Crystal, Space group, Method, Static dielectric constant
RaHfB2N6O15, P-4, ML-DFT-r2SCAN, 7